Estimates for ideal, clean interfaces

NiGe (101) with a Co₂B (101) overlayer / surrogate r²SCAN+rVV10 / work of separation 3.93 J/m^2
Hf₂N₂S (01-11) with a Fe (111) overlayer / surrogate r²SCAN+rVV10 (remark: this method failed a lab check: work of separation) / work of separation 1.8 J/m^2
TaGe₂ (10-11) with a TiSi₂ (010) (Fddd) overlayer / surrogate r²SCAN+rVV10 / work of separation 3.06 J/m^2
Li₃Sb (100) with an Al (111) overlayer / surrogate r²SCAN+rVV10 (remark: this method failed a lab check: work of separation) / work of separation 0.81 J/m^2
Ba₂ZrO₄ (001) with a hexagonal BN (0001) overlayer / surrogate r²SCAN+rVV10 / work of separation 0.45 J/m^2
BiOF (001) with a TiN (100) overlayer / surrogate r²SCAN+rVV10 (remark: this method failed a lab check: work of separation) / work of separation 0.88 J/m^2
CuScO₂ (10-10) with a ZrTe (11-20) overlayer / surrogate r²SCAN+rVV10 (remark: this method failed a lab check: work of separation) / work of separation 1.09 J/m^2
PdSb₂ (111) with a Ti₂AlC (0001) overlayer / surrogate r²SCAN+rVV10 / work of separation 3.39 J/m^2
InI (010) with a Rb₂SnCl₆ (110) overlayer / surrogate r²SCAN+rVV10 / work of separation 0.19 J/m^2
InP (100) with an AgLaOS (102) overlayer / surrogate r²SCAN+rVV10 / work of separation 1.17 J/m^2
B₆As (01-12) with a MgPSe₃ (0001) overlayer / surrogate r²SCAN+rVV10 / work of separation 1.13 J/m^2
NaNO₃ (0001) with a NiAs (10-10) overlayer / surrogate r²SCAN+rVV10 (remark: this method failed a lab check: work of separation) / work of separation 0.22 J/m^2
YF₃ (010) with a KCl (110) overlayer / surrogate r²SCAN+rVV10 / work of separation 0.51 J/m^2
SrWO₄ (001) with an Y₃TaO₇ (010) overlayer / surrogate r²SCAN+rVV10 / work of separation 1.29 J/m^2
ZrSiO₄ (100) with a NiCl₂ (0001) overlayer / surrogate r²SCAN+rVV10 / work of separation 0.29 J/m^2
Ba₃P₂O₈ (0001) with a ZrB₂ (0001) overlayer / surrogate r²SCAN+rVV10 (remark: this method failed a lab check: work of separation) / work of separation 0.5 J/m^2